Q: What does ML-r²SCAN give for SrBi2PdO6 (R3) (at 300 K)?
A: The median free path (heat carriers) is 7.6 nm.

Q: What does ML-r²SCAN give for Ag2 Mn1 S4 Si1 (#121) (T = 300 K)?
A: The median free path (heat carriers) is 6.4 nm.

Task: estimate the ML-r²SCAN result for Ca1 Ir1 O5 Zn1 (#15) (T = 300 K).
Answer: median free path (heat carriers) 16.4 nm

Q: What does ML-r²SCAN give for Cd1 Cu2 Ge4 Se4 Te3 (#8) (T = 300 K)?
A: The median free path (heat carriers) is 50 nm.

Q: What does ML-r²SCAN give for Hf1 O9 Sr3 W1 Zn1 (#186) (T = 300 K)?
A: The median free path (heat carriers) is 4.6 nm.

Q: What does ML-r²SCAN give for Bi1 Ga1 Hf2 Pd2 (#122) (T = 300 K)?
A: The median free path (heat carriers) is 81 nm.

Q: What does ML-r2SCAN+rVV10 give for As1 Bi1 Ca2 Mg1 (#11) (T = 300 K)?
A: The median free path (heat carriers) is 28.3 nm.

Task: estimate the ML-r²SCAN result for Ag1 O7 S2 (#2) (T = 300 K).
Answer: median free path (heat carriers) 5.4 nm

Q: What does ML-r²SCAN give for Yb3In2Sn3Mo6W6O36 (P4/mmm) (at 300 K)?
A: The median free path (heat carriers) is 16.3 nm.

Task: estimate the ML-r²SCAN result for ordered Ba0.5Sr0.5NbSbO6 (#15) (T = 300 K).
Answer: median free path (heat carriers) 17.0 nm

Q: What does ML-r²SCAN give for Mg5SeS4 (I4/mmm) (at 300 K)?
A: The median free path (heat carriers) is 36.2 nm.

Task: estimate the ML-r2SCAN+rVV10 result for Cl1 Cr1 Po1 (#12) (T = 300 K).
Answer: median free path (heat carriers) 36.4 nm